La$_{3}$Y$_{3}$Mo$_{2}$As$_{10}$ [P2$_{1}$/c]
functional: ML-r2SCAN+rVV10
estimated band gap: 0.00 eV